Estimated by a model fitted to DFT

According to estimated r²SCAN+rVV10, P6/mmm LaZn5(0001) on P63/mmc SrIn2P2(0001) (remark: this method failed a lab check: work of separation) has an ideal work of separation of 2 J/m².

At the estimated r²SCAN+rVV10 level, a film of SiO₂(001) (I-42d) on CdS(11-20) (P6₃mc) shows an ideal work of separation of 1.14 J/m².

At the estimated r²SCAN+rVV10 level, a film of Ir₃Si₄(100) (Pnma) on ScAs(100) (Fm-3m) shows an ideal work of separation of 1.89 J/m².

At the estimated r²SCAN+rVV10 level, a film of SrPo(100) (Fm-3m) on PbTe(100) (Fm-3m) shows an ideal work of separation of 0.75 J/m².

According to estimated r²SCAN+rVV10, P42/n Zr3Si(110) on Fd-3m YIr2(110) has an ideal work of separation of 4.88 J/m².

According to estimated r²SCAN+rVV10, a film of CuAu(101) on Ga-terminated 211 MAX-type Ti₂GaC(0001) (remark: this method has passed no lab check, and failed one on pairs that react) has an ideal work of separation of 2.65 J/m².

At the estimated r²SCAN+rVV10 level, R3c Ag3AsSe3(11-20) on Imma Zn2SnO4(100) [spinel (110)] shows an ideal work of separation of 0.94 J/m².

At the estimated r²SCAN+rVV10 level, a film of ZrSi₂(010) (Cmcm) on Zr₂Ni(101) (I4/mcm) shows an ideal work of separation of 4.15 J/m².

According to estimated r²SCAN+rVV10, Pm-3m TaIr3(100) on Fm-3m SnTe(111) (remark: this method failed a lab check: work of separation) has an ideal work of separation of 2.17 J/m².

At the estimated r²SCAN+rVV10 level, a film of MgPd(110) (Pm-3m) on TbZn(110) (Pm-3m) shows an ideal work of separation of 2.28 J/m².

At the estimated r²SCAN+rVV10 level, a film of BaS₃(001) (P-42₁m) on LiCl(100) (Fm-3m) shows an ideal work of separation of 0.22 J/m².

At the estimated r²SCAN+rVV10 level, a film of MoSi₂(110) (I4/mmm) on ZnS(100) (F-43m) (remark: this method failed a lab check: work of separation) shows an ideal work of separation of 1.23 J/m².

At the estimated r²SCAN+rVV10 level, a film of BaZrO₃(100) (Pm-3m) on CrSi₂(10-10) (P6₂22) shows an ideal work of separation of 2.02 J/m².

According to estimated r²SCAN+rVV10, a film of Li(110) (Im-3m) on BaWO₄(112) (I4₁/a) (remark: this method failed a lab check: work of separation) has an ideal work of separation of 0.89 J/m².

According to estimated r²SCAN+rVV10, Pnma Co2Si(101) on Fm-3m Cu(111) has an ideal work of separation of 3.71 J/m².

According to estimated r²SCAN+rVV10, a film of Ni₃Ge(110) (Pm-3m) on Cu₃Al(100) (Pmmn) has an ideal work of separation of 3.91 J/m².